Estimated by a model fitted to DFT

Calculations on I-42d CuBSe<sub>2</sub>(110) grown on Pnma Sr<sub>3</sub>SiO(100) with ML-predicted r²SCAN+rVV10 yield a work of separation of 1.3 J/m².
Calculations on Ag(111) on BaO-ended BaSnO3(001) (cubic perovskite structure) with ML-predicted r²SCAN+rVV10 (remark: this method failed a lab check: a work of adhesion's change between two substrates) yield a work of separation of 0.6 J/m².
Calculations on I4/mmm Gd2BiO2(001) on P-3m1 Sm2O2S(0001) with ML-predicted r²SCAN+rVV10 (remark: this method failed a lab check: work of separation) yield a work of separation of 1.7 J/m².
With ML-predicted r²SCAN+rVV10, we obtain for P63/mmc NbSe2(0001) on Fd-3m YNi2(111) a work of separation of 2.6 J/m².
Calculations on the Ni(111)/rock salt-structured HfN(110) interface with ML-predicted r²SCAN+rVV10 (remark: this method has passed no lab check, and failed one on pairs that react) yield a work of separation of 3.9 J/m².
With ML-predicted r²SCAN+rVV10, we obtain for the Al(001)/rutile-structured RuO<sub>2</sub>(101) interface (remark: this method has passed no lab check, and failed one on pairs that react) a work of separation of 4.2 J/m².
With ML-predicted r²SCAN+rVV10, we obtain for Pm-3m ThTe(110) grown on Fm-3m NaBr(100) (remark: this method failed a lab check: work of separation) a work of separation of 0.4 J/m².
Calculations on P-43m Cu3TaSe4(110) on R3c BiFeO3(11-20) with ML-predicted r²SCAN+rVV10 yield a work of separation of 0.9 J/m².
Calculations on Pm-3m NbRh<sub>3</sub>(100) grown on P4<sub>2</sub>/mnm TaO<sub>2</sub>(110) with ML-predicted r²SCAN+rVV10 yield a work of separation of 2.6 J/m².
With ML-predicted r²SCAN+rVV10, we obtain for R-3m BaNiF6(11-20) on C2/m HgCdO2(100) a work of separation of 0.6 J/m².
Calculations on R-3c Ga<sub>2</sub>O<sub>3</sub>(10-11) grown on R-3c AlF<sub>3</sub>(01-12) with ML-predicted r²SCAN+rVV10 yield a work of separation of 1 J/m².
With ML-predicted r²SCAN+rVV10, we obtain for I4<sub>1</sub>/amd Sn(101) grown on P-62m SrAs(10-10) (remark: this method failed a lab check: work of separation) a work of separation of 1.1 J/m².
Calculations on Fddd TiGe2(001) on P63/mmc Pt2B(0001) with ML-predicted r²SCAN+rVV10 yield a work of separation of 3.6 J/m².
With ML-predicted r²SCAN+rVV10, we obtain for P4/nmm ThOS(001) grown on P4/nmm BaHBr(001) a work of separation of 0.3 J/m².
Calculations on P4/mmm FePt(001) on I222 Ag2BaSnS4(010) with ML-predicted r²SCAN+rVV10 (remark: this method failed a lab check: work of separation) yield a work of separation of 2.4 J/m².
With ML-predicted r²SCAN+rVV10, we obtain for Cmcm CsCuO(110) grown on Fm-3m CdO(100) a work of separation of 0.4 J/m².
With ML-predicted r²SCAN+rVV10, we obtain for the Au(111)/trigonal boria-structured B<sub>2</sub>O<sub>3</sub>(01−11) interface (remark: this method failed a lab check: a work of adhesion's change between two substrates) a work of separation of 0.3 J/m².
With ML-predicted r²SCAN+rVV10, we obtain for R-3m B<sub>13</sub>C<sub>2</sub>(01-12) grown on Pm-3m SrTl(111) a work of separation of 2.4 J/m².
With ML-predicted r²SCAN+rVV10, we obtain for P6<sub>3</sub>/mmc BN(0001) grown on I4<sub>1</sub>/amd CaCrO<sub>4</sub>(100) a work of separation of 0.3 J/m².
With ML-predicted r²SCAN+rVV10, we obtain for R-3m Sr<sub>2</sub>NBr(10-14) grown on F-43m CuI(110) a work of separation of 0.8 J/m².
With ML-predicted r²SCAN+rVV10, we obtain for Pnma YF<sub>3</sub>(010) grown on R-3m AgScO<sub>2</sub>(01-12) a work of separation of 0.9 J/m².
With ML-predicted r²SCAN+rVV10, we obtain for Pm-3m ThTe(110) on Pm-3m LaMg(111) a work of separation of 1.4 J/m².
Calculations on Pm-3m LaSn3(110) on P6/mmm LaZn5(0001) with ML-predicted r²SCAN+rVV10 yield a work of separation of 2 J/m².
With ML-predicted r²SCAN+rVV10, we obtain for P4/nmm TaMoN(001) grown on Imma SiB<sub>3</sub>(100) (remark: this method failed a lab check: work of separation) a work of separation of 2.7 J/m².